Machine-learning estimates, not calculations

When a P4/mmm BaNb4O6 (001)/I4/mcm Ta2B (211) stack is calculated with estimated r²SCAN+rVV10, the work of separation is 2.27 J/m².
We ran estimated r²SCAN+rVV10 on a R-3m PtCoO2 (01-12)/Pbcn V2C (111) stack and found that its work of separation is 3.65 J/m².
We ran estimated r²SCAN+rVV10 on a P-421c Pd4S (001)/Fm-3m NaCl (100) stack (remark: this method failed a lab check: work of separation) and found that its work of separation is 0.64 J/m².
When a P63/mmc Ru2B3 (10-12)/Pm-3m Ni3Si (110) stack is calculated with estimated r²SCAN+rVV10, the work of separation is 4.76 J/m².
We ran estimated r²SCAN+rVV10 on a Fm-3m Co (111)/R-3m Sr3V2O8 (0001) stack (remark: this method failed a lab check: work of separation) and found that its work of separation is 0.59 J/m².
When the CoO-terminated PtCoO2 (01−11)/Fe (110) interface is calculated with estimated r²SCAN+rVV10 (remark: this method has passed no lab check, and failed one on pairs that react), the work of separation is 3.23 J/m².
When Fm-3m VN(100) on Fd-3m Bi2Ir2O7(100) is calculated with estimated r²SCAN+rVV10, the work of separation is 1.4 J/m².
We ran estimated r²SCAN+rVV10 on the MgF2 (100)/Ti (0001) interface (remark: this method failed a lab check: a work of adhesion's change between two substrates) and found that its work of separation is 0.98 J/m².
We ran estimated r²SCAN+rVV10 on the TiB (210)/CuAu (101) interface (remark: this method has passed no lab check, and failed one on pairs that react) and found that its work of separation is 3.32 J/m².
When a Fm-3m Al (100)/R-3m RbErO2 (0001) stack is calculated with estimated r²SCAN+rVV10 (remark: this method failed a lab check: work of separation), the work of separation is 0.29 J/m².
When a Pnnm Pd2B (101)/I-4 Ti3Ge (101) stack is calculated with estimated r²SCAN+rVV10, the work of separation is 3.63 J/m².
We ran estimated r²SCAN+rVV10 on a P21 Te2O5 (001)/P63mc BeO (0001)A stack and found that its work of separation is 1.83 J/m².
When P-6m2 NbN(10-10) on R-3m RbHoSe2(10-14) is calculated with estimated r²SCAN+rVV10 (remark: this method failed a lab check: work of separation), the work of separation is 0.56 J/m².
We ran estimated r²SCAN+rVV10 on a P63/mmc Nb4AlC3 (0001)/Fm-3m NdSe (100) stack and found that its work of separation is 1.98 J/m².
We ran estimated r²SCAN+rVV10 on Pm-3n V3Ge(111) on Pm-3m CuAu3(111) and found that its work of separation is 3.37 J/m².
We ran estimated r²SCAN+rVV10 on a P4/mmm BaNb4O6 (001)/I4/mmm Ca4Sb2O (001) stack (remark: this method failed a lab check: work of separation) and found that its work of separation is 0.93 J/m².
We ran estimated r²SCAN+rVV10 on the CaO (110)/Sr (001) interface (remark: this method failed a lab check: a work of adhesion's change between two substrates) and found that its work of separation is 1.1 J/m².
When an I41/amd YSi2 (001)/I-42d MgGeP2 (110) stack is calculated with estimated r²SCAN+rVV10 (remark: this method failed a lab check: work of separation), the work of separation is 1.17 J/m².
We ran estimated r²SCAN+rVV10 on a P213 PdGa (111)/R-3m BaSiF6 (11-20) stack (remark: this method failed a lab check: work of separation) and found that its work of separation is 0.32 J/m².
When a C2/m TaAs2 (20-1)/P63mc ZnO (10-10) stack is calculated with estimated r²SCAN+rVV10 (remark: this method failed a lab check: work of separation), the work of separation is 1.12 J/m².
When Pnma NiGe(101) on Cmcm BaPdS2(110) is calculated with estimated r²SCAN+rVV10 (remark: this method failed a lab check: work of separation), the work of separation is 1.09 J/m².
We ran estimated r²SCAN+rVV10 on a P63/mmc Cd (0001)/I-42d CuGaSe2 (101) stack (remark: this method failed a lab check: work of separation) and found that its work of separation is 0.62 J/m².
We ran estimated r²SCAN+rVV10 on P-3m1 MgCl2(0001) on 4H SiC(0001)B and found that its work of separation is 0.33 J/m².
We ran estimated r²SCAN+rVV10 on a P63/mmc Ti3SiC2 (0001)/P-3m1 Ta2C (0001) stack and found that its work of separation is 6.07 J/m².